Estimates, from a fitted model

# ML-estimated bandgap [eV]; ML-estimated volume modulus [GPa]; ML-estimated melting point [K]; ML-estimated atomic volume Ω [Å³ per atom]
Sr0.02Ca0.98N2 | 1.30, 90, 1293, 13.3
Bi3Cl2Nd5O5Se6 | 1.20, 64, 1499, 22
K2CuGe4O10 | 3.14, 56, 1299, 14.5
Rb3Na4Tl6.3Y0.7O14 | 2.38, 80, 1277, 15.1
FeInMg2S5 | 1.57, 59, 1368, 21
BaInCuS1.5Se1.5 (space group Cmcm) | 1.97, 47, 1250, 25
BaMn2As0.2Sb1.8 | 0.42, 39, 1513, 27
SmClS0.1O0.9 | 4.40, 90, 1700, 18.3
AgCu3O4Ti | 1.82, 100, 1216, 12.7
EuGeMg2NaSe6 | 1.92, 37, 1174, 25
SSi | 1.66, 28, 1183, 22
Pr12C6I11.9F5.1 | 1.73, 31, 1326, 28
Zn3Sb1.8As0.2 | 0.50, 54, 916, 23
Cu2GeMgTe4 | 0.98, 50, 979, 28
CsMgBr0.08Cl2.92 | 8.37, 21, 826, 28
Cs2Sb2Se10Si3 | 1.97, 18, 913, 30
Sn0.84Co0.16O2 | 3.21, 210, 1807, 11.5
Eu3S8Sb2 | 1.35, 51, 1282, 24
Be0.98Zn0.02PO4H2 (space group P2_12_12_1) | 7.78, 36, 823, 9.6
CsCu4O3 | 1.75, 28, 1152, 18.4
Ba7Cr0.05Mo3.95O19 | 3.29, 61, 1666, 16.0
ReS2NO7 | 2.86, 22, 601, 14.8
Cs2NaVBr6 | 2.18, 16, 858, 33
Br3Ca3P | 3.17, 34, 1472, 29